Approximate values from a learned model (not calculations).

ML-DFT (r2SCAN) run on crystalline Ti3TaN4 on amorphous HfO2 with 4.5 O/nm² between them (remark: a learned potential made the glass) finished: unrelaxed work of separation = 4.66 J/m²
ML-DFT (r2SCAN) run on AuNiTaNb (space group P4mm) finished: predicted band gap = 0.00 eV
ML-r²SCAN+rVV10 run on amorphous Ta37Si30Hf21Al12 oxide (remark: a learned potential made the glass) finished: density = 5.81 g/cm³
ML-r²SCAN+U run on Li3NiFe4O8 (space group P1) finished: bulk modulus = 149 GPa
ML-hybrid DFT (HSE06) run on rubidium niobate (space group Amm2) finished: electronic permittivity = 4.36
ML-DFT (r2SCAN) run on amorphous SiO2/HfO2 with an oxide layer of 75% Cs and 25% Zr (remark: a learned potential made the glass; this method failed a lab check; the HfO2 is largely crystalline) finished: threshold shift = -1.700 V
ML-r²SCAN+U and HSE06 run on Fe3Cr3Sr4Se3Cl6O19 (space group P-1) finished: electronic permittivity = 3.42
ML-DFT (r2SCAN) run on amorphous SiO2/HfO2 with a mixed-oxide dipole layer (50% Al, 50% Ti) (remark: a learned potential made the glass; this method failed a lab check; the HfO2 is largely crystalline) finished: threshold shift = 0.081 V
ML-DFT (r2SCAN) run on ScInC6N6(11-20) surface (space group P63/mmc), from the bulk band edges finished: ionization energy = 7.42 eV
an ML model of the study of a defect (r²SCAN, against HSE06's band edges) run on CdAg2SiSe2S2 (space group C2), W atom occupying a Si lattice site (W_Si) (remark: further charges may be stable) finished: defect's formation energy in mid-gap, under the growth that favours it = 2.05 eV
ML-r²SCAN+rVV10 with HSE06 band edges run on Pbcn BiVO4(010) on F-43m ZnTe(110) finished: valence offset (film less substrate) = -2.91 eV
ML-DFT (r2SCAN) run on ScRu2Zr3Si2B(010) surface (space group Amm2) finished: work function = 3.60 eV